Surrogate-model predictions for possibly hypothetical materials (not first-principles results):

| Compound | Method | Remark | Schottky barrier to the conduction band [eV] |
|---|---|---|---|
| hexagonal ZnS(10-10) [4H polytype] contacted by tetragonal TaP(101) | ML-r²SCAN+rVV10 with HSE06 band edges | this method failed a lab check | 1.36 |
| monoclinic Sr2B2O5(001) contacted by cubic Ag(110) | ML-r²SCAN+rVV10 with HSE06 band edges | this method failed a lab check | 2.45 |